Rough figures, taken from calculations and perturbed at random

polar orthorhombic HfO2, Al on Hf's site next to N on O's site / approximate HSE06 / ε(+1/-1) above the valence band maximum: 2.29 eV